# Estimates from a network trained on simulations for materials that may not exist (not simulated directly)

[ML-r2SCAN] Pt6CoAs2 (P-62m): interband ε2 (0.5 eV) = 56
[ML-r2SCAN] ErFe6S8 (R-3, #148): interband ε2 (0.5 eV) = 11.9
[ML-r2SCAN] ScHfZr4 (F-43m): interband ε2 (0.5 eV) = 72
[ML-r2SCAN] Ru4ZnGa5 (P4/mmm, #123): interband ε2 (0.5 eV) = 57
[ML-r2SCAN+rVV10] NiSn2Te3 (P4/mmm, #123): interband ε2 (0.5 eV) = 40.7
[ML-r2SCAN+rVV10] ordered Ca0.5Sr0.5Pd (Cmmm, #65): interband ε2 (0.5 eV) = 50
[ML-r2SCAN] AuSiGe (P63mc): interband ε2 (0.5 eV) = 7.2
[ML-r2SCAN+rVV10] ordered LaSb0.75P0.25 (Pmm2, #25): interband ε2 (0.5 eV) = 10.6
[ML-r2SCAN] La2Se2Bi (C2/c, #15): interband ε2 (0.5 eV) = 12.8
[ML-r2SCAN] Y5Cu2Ga (Pbam, #55): interband ε2 (0.5 eV) = 68
[ML-r2SCAN] Pb2MnNiRh2Al2 (P-4m2, #115): interband ε2 (0.5 eV) = 47
[ML-r2SCAN] LaAl4Au8 (I4/mmm): interband ε2 (0.5 eV) = 95
[ML-r2SCAN] WB2 (Cmc21): interband ε2 (0.5 eV) = 47
[ML-r2SCAN] Cu5ZnRu2 (P4/mmm): interband ε2 (0.5 eV) = 73
[ML-r2SCAN] La8Ni9Ge4Pd3 (R3, #146): interband ε2 (0.5 eV) = 58
[ML-r2SCAN] Nb4MoCr5 (P4/mmm, #123): interband ε2 (0.5 eV) = 49
[ML-r2SCAN] Sr3Al9Sc2 (Immm, #71): interband ε2 (0.5 eV) = 53
[ML-r2SCAN] HfCaPdIn (R3m, #160): interband ε2 (0.5 eV) = 43.0
[ML-r2SCAN] Ca2NiPtGa (Imm2, #44): interband ε2 (0.5 eV) = 53
[ML-r2SCAN] AsZn2 (P4/mmm, #123): interband ε2 (0.5 eV) = 5.3
[ML-r2SCAN] In2MgAu3Ga4 (P-4m2): interband ε2 (0.5 eV) = 91
[ML-r2SCAN] ZrNi5Sc7 (Imm2, #44): interband ε2 (0.5 eV) = 86
[ML-r2SCAN] Ca2HZn4Si3 (P-4m2, #115): interband ε2 (0.5 eV) = 14.9
[ML-r2SCAN] Sc2SrSn3 (C2/c, #15): interband ε2 (0.5 eV) = 41.9